- ZrCaN2 [I-42d], (1 0 2) surface plane, from the bulk band edges: ML-DFT-r2SCAN IP 3.55 eV
- ReHo2C2 [Pmma]: ML-DFT-r2SCAN (remark: 4f levels left out) estimated bandgap 0.00 eV
- a-HfO2 covered by BaNi: ML-DFT-r2SCAN (remark: a learned potential made the glass) unrelaxed W_sep 2.15 J/m²
- Ti3Ca4O10 [Fmm2], F_O, growth conditions most conducive to defect formation: ML-r²SCAN with HSE06 band edges (remark: further charges may be stable) defect formation enthalpy with the Fermi energy at midgap -1.87 eV
- K2Te2 [Pbam], V_Te: ML-DD-RSH-CAM (remark: further charges may be stable) (+1/0) thermodynamic transition level above the valence band edge 0.41 eV
- MoMn3 [P-6m2], (10-12) surface: ML-DFT (LDA) surface formation energy 3.20 J/m²
- a-Po0.7Y0.3O1.85/GaN stack: ML-r²SCAN with hybrid band edges (remark: a learned potential made the glass; this method failed a lab check) conduction band offset (insulator relative to the semiconductor) 0.58 eV
- a-Ga-Zr-O (cation ratio Ga:Zr = 95:5): ML-DFT-r2SCAN (remark: a learned potential made the glass) static relative permittivity ε_r 11.7
- Ga6Ti5 [Immm]: ML-DFT-r2SCAN shear modulus 72 GPa
- crystalline PtW on amorphous HfO2 with 4.5 O/nm² between them: ML-DFT-r2SCAN (remark: a learned potential made the glass) unrelaxed W_sep 2.92 J/m²
- SrSb2Te4 [C2/m]: ML-r²SCAN+rVV10 isotopically pure average lattice thermal conductivity at 300 K (r2SCAN, BTE) 1.20 W m⁻¹ K⁻¹
- AgCdGaS3 [Cm]: ML-DFT-r2SCAN ε_elec from r2SCAN 6.11
- RhPtY2Ca8 [I-4m2], (1 1 0) surface plane: ML-RPBE RPBE-calculated hydrogen adsorption energy ΔE_H* -0.68 eV
- Rh2GeSb [Pmn2_1], (1 1 0) surface plane: ML-DFT-r2SCAN E_vac − E_F 4.68 eV
- Sc3Sb2Se [C2]: ML-DFT-r2SCAN B_0 72 GPa
- La39Y9Mg6Co4Ru3 [P63/mmc]: ML-DFT-r2SCAN electrical resistivity at 300 K 290 μΩ-cm